{"formula": "Zr2Pd2InBi", "sg": "I-42d", "case": "at 300 K", "xc": "ML-r2SCAN meta-GGA", "isotopically pure κph [W/m·K]": 8}
{"formula": "NGe5As2", "sg": "R3m", "xc": "ML-r2SCAN+rVV10", "incompressibility [GPa]": 50}
{"formula": "RaPbTeO6", "sg": "P-31c", "xc": "ML-HSE06 hybrid DFT", "ε∞": 3.4}
{"formula": "BeSnAsP", "sg": "Cc", "case": "beryllium on the tin site", "xc": "ML-r2SCAN with HSE06 band edges", "remark": "further charges may be stable", "(0/-) acceptor level above the valence band [eV]": 0.0}
{"formula": "AlP(110) on a Sr2Ta2O7(010) substrate", "xc": "ML-r2SCAN+rVV10 with HSE06 band edges", "band offset VBM(AlP) − VBM(Sr2Ta2O7) [eV]": 3.4}
{"formula": "amorphous WO3-SiO2-Ga2O3-ZnO (33.3 mol% SiO2, 18.4 mol% ZnO and 14.9 mol% Ga2O3, balance WO3)", "xc": "ML-r2SCAN+rVV10", "remark": "a learned potential made the glass", "Young's modulus E [GPa]": 50}
{"formula": "amorphous Te19Ga6Ge68Se7", "xc": "ML-HSE06 hybrid DFT", "remark": "a learned potential made the glass", "estimated electronic gap not counting tail states [eV]": 1.5}
{"formula": "antimony(III) sulfide", "sg": "P-1", "case": "silicon dopant on an antimony site", "xc": "ML-r2SCAN+rVV10 with HSE06 band edges", "remark": "further charges may be stable", "(0/-) acceptor level above the valence band [eV]": 1.2}
{"formula": "single-layer ZrSe2 supported on Re(10-10)", "xc": "ML-r2SCAN+rVV10", "ideal work of separation (unrelaxed) [J/m²]": 1.9}
{"formula": "intermetallic ZrFe5Al7 (0 0 1)", "sg": "Imm2", "xc": "ML-r2SCAN meta-GGA", "specific surface energy [J/m²]": 2.0}
{"formula": "Mg8Be16Zn7CdTe32", "sg": "C222_1", "xc": "ML-r2SCAN meta-GGA", "static dielectric constant κ": 9}
{"formula": "amorphous CaO-SiO2-SrO (40 mol% SiO2 and 15 mol% SrO, balance CaO)", "xc": "ML-r2SCAN+rVV10", "remark": "a learned potential made the glass", "mass density [g/cm³]": 3.1}
{"formula": "amorphous Zn0.61Ga0.21In0.18O1.195", "xc": "ML-r2SCAN+rVV10", "remark": "a learned potential made the glass", "formation energy E_f [eV atom⁻¹]": -1.7}
{"formula": "P42/mnm TiO2(110) on Fm-3m PbSe(110)", "xc": "ML-r2SCAN+rVV10 with HSE06 band edges", "band offset VBM(TiO2) − VBM(PbSe) [eV]": -3.0}
{"formula": "TbN(100) on a cubic ZrO2(111) substrate", "xc": "ML-r2SCAN+rVV10 with HSE06 band edges", "remark": "4f levels left out", "band offset VBM(TbN) − VBM(ZrO2) [eV]": 3.0}
{"formula": "single-layer PtTe2 supported on ZrN(100)", "xc": "ML-r2SCAN+rVV10", "ideal work of separation (unrelaxed) [J/m²]": 1.4}